Machine-learning estimates, not calculations

According to ML-predicted hybrid DFT (HSE06), a substitutional Sn impurity at the Ga site paired with a substitutional Lu impurity at the Ga site in hexagonal GaN has a pairing energy (energy released on pairing) for Lu(Ga)^0 + Sn(Ga)^+1 ⇌ (Lu(Ga)–Sn(Ga))^+1 of -0.03 eV. At the estimated DFT (r2SCAN) level, Vac(N)-mediated B(N) diffusion in rock-salt TiN in Fm-3m shows a migration barrier of 4.11 eV. According to ML-estimated hybrid DFT (HSE06), a H interstitial paired with a substitutional Li impurity at the Si site in 3C-SiC (remark: shallow levels aren't counted) has a (0/−1) charge transition level above the VBM of 0.68 eV. At the surrogate hybrid DFT (HSE06) level, a substitutional Ga impurity at the In site paired with a substitutional B impurity at the In site in bixbyite In2O3 shows a pairing energy (energy released on pairing) for E_F at midgap of 0.03 eV. According to surrogate hybrid DFT (HSE06), Au on Si's site next to Be on Si's site in diamond cubic Si in Fd-3m (remark: shallow levels aren't counted) has a (−1/−2) charge transition level above the VBM of 0.97 eV. According to ML-estimated hybrid DFT (HSE06), Ga on N's site next to Mo on Si's site in Si2N2O in Cmc21 has a pairing energy (energy released on pairing) for E_F at the CBM of -0.54 eV. According to surrogate hybrid DFT (HSE06), Na migration by the vacancy mechanism in Al2O3 in C2/m (θ-phase, on Al's site, paired with a vacancy of Al, charge -5) has a migration barrier of 2.7 eV. According to ML-hybrid DFT (HSE06), a H interstitial paired with a substitutional Zr impurity at the La site in hexagonal La2O3 has a pairing energy (energy released on pairing) for neutral defects of 3.49 eV. At the ML-hybrid DFT (HSE06) level, a substitutional Ti impurity at the Mo site paired with a substitutional Ti impurity at the Mo site in 2H-MoS2 in P63/mmc shows a pairing energy (energy released on pairing) for Ti(Mo)^-2 + Ti(Mo)^-1 ⇌ (Ti(Mo)–Ti(Mo))^-3 of -0.69 eV. At the ML-estimated hybrid DFT (HSE06) level, Br on O's site next to La on Hf's site in HfSiO4 in I41/amd (remark: shallow levels aren't counted) shows a (+2/+1) charge transition level below the CBM of 6.94 eV. At the ML-hybrid DFT (HSE06) level, a substitutional Mo impurity at the Zn site paired with a substitutional Mg impurity at the Zn site in zinc-blende ZnS shows a pairing energy (energy released on pairing) for E_F at the VBM of 0.07 eV. At the ML-predicted hybrid DFT (HSE06) level, a substitutional Sn impurity at the Zn site paired with a substitutional Lu impurity at the Zn site in wurtzite ZnO shows a pairing energy (energy released on pairing) for E_F at the CBM of 0.04 eV. At the ML-hybrid DFT (HSE06) level, an O interstitial paired with a substitutional W impurity at the Ga site in zinc-blende GaAs in F-43m (remark: shallow levels aren't counted) shows a (+2/+1) charge transition level above the VBM of 0.33 eV. At the ML-hybrid DFT (HSE06) level, a Cu interstitial paired with a Hf vacancy defect in m-HfO2 shows a pairing energy (energy released on pairing) for Vac(Hf)^0 + Cu(i)^+2 ⇌ (Vac(Hf)–Cu(i))^+2 of 1.86 eV. According to surrogate hybrid DFT (HSE06), N on Ge's site next to P on Ge's site in diamond-cubic Ge in Fd-3m has a pairing energy (energy released on pairing) for neutral defects of 1.47 eV. According to ML-hybrid DFT (HSE06), a substitutional W impurity at the Hf site paired with a substitutional As impurity at the Hf site in HfZrO4 in Pc (an ordered alloy) has a pairing energy (energy released on pairing) for E_F at midgap of 0.31 eV. According to ML-estimated hybrid DFT (HSE06), a Cl interstitial paired with a substitutional As impurity at the In site in zinc-blende InP in F-43m has a pairing energy (energy released on pairing) for neutral defects of 1.02 eV. According to estimated hybrid DFT (HSE06), a substitutional Mo impurity at the Zr site paired with a substitutional Ge impurity at the Zr site in baddeleyite (ZrO2) (remark: shallow levels aren't counted) has a (−2/−3) charge transition level below the CBM of 0.37 eV. At the ML-predicted hybrid DFT (HSE06) level, a vanadium interstitial paired with a F interstitial in low quartz (SiO2) (remark: shallow levels aren't counted) shows a (−1/−2) charge transition level above the VBM of 7.61 eV. At the ML-hybrid DFT (HSE06) level, a substitutional S impurity at the O site paired with a substitutional Ge impurity at the Ti site in anatase TiO2 (remark: shallow levels aren't counted) shows a (+6/+4) charge transition level above the VBM of 1.77 eV. At the ML-predicted hybrid DFT (HSE06) level, a N interstitial paired with a substitutional Sb impurity at the Be site in wurtzite BeO (remark: shallow levels aren't counted) shows a (+5/+4) charge transition level above the VBM of 0.1 eV. At the ML-hybrid DFT (HSE06) level, Ti on Y's site next to interstitial N in cubic Y2O3 in Ia-3 (remark: shallow levels aren't counted) shows a (+1/0) charge transition level above the VBM of 2.29 eV. According to surrogate hybrid DFT (HSE06), a F interstitial paired with a substitutional Ti impurity at the Cu site in Cu2O in Pn-3m has a pairing energy (energy released on pairing) for neutral defects of 2.5 eV. At the ML-predicted hybrid DFT (HSE06) level, a Si vacancy defect paired with a substitutional Sn impurity at the Ge site in zinc-blende SiGe (an ordered alloy) shows a pairing energy (energy released on pairing) for E_F at the VBM of 0.72 eV. According to surrogate hybrid DFT (HSE06), interstitial O paired with a substitutional C impurity at the O site in monoclinic Ga2O3 has a pairing energy (energy released on pairing) for C(O)^+2 + O(i)^0 ⇌ (C(O)–O(i))^+2 of 3.58 eV. At the surrogate hybrid DFT (HSE06) level, a H interstitial paired with a substitutional Be impurity at the Al site in rhombohedral LaAlO3 shows a pairing energy (energy released on pairing) for Be(Al)^-1 + H(i)^+1 ⇌ (Be(Al)–H(i))^0 of 0.84 eV. According to ML-estimated hybrid DFT (HSE06), a Co interstitial paired with a single vacancy in C in Fd-3m has a pairing energy (energy released on pairing) for Vac(C)^0 + Co(i)^+1 ⇌ (Vac(C)–Co(i))^+1 of 3.79 eV. At the ML-hybrid DFT (HSE06) level, a substitutional Zr impurity at the Sn site paired with a substitutional La impurity at the Sn site in alpha-SnO shows a pairing energy (energy released on pairing) for neutral defects of 0.08 eV. At the ML-DFT (r2SCAN) level, Se(i) migration in zinc-blende BN in F-43m (charge state 0) shows a migration barrier of 2.41 eV. At the estimated hybrid DFT (HSE06) level, K on Ge's site next to interstitial Be in rutile GeO2 in P42/mnm shows a pairing energy (energy released on pairing) for K(Ge)^-3 + Be(i)^+2 ⇌ (K(Ge)–Be(i))^-1 of 3.04 eV. At the estimated hybrid DFT (HSE06) level, a C interstitial paired with a substitutional Hf impurity at the Ca site in cubic CaF2 shows a pairing energy (energy released on pairing) for Hf(Ca)^+2 + C(i)^0 ⇌ (Hf(Ca)–C(i))^+2 of 0.71 eV. According to ML-hybrid DFT (HSE06), a substitutional W impurity at the Al site paired with a substitutional Si impurity at the Al site in wurtzite AlN has a pairing energy (energy released on pairing) for Si(Al)^+1 + W(Al)^-1 ⇌ (Si(Al)–W(Al))^0 of 0.75 eV.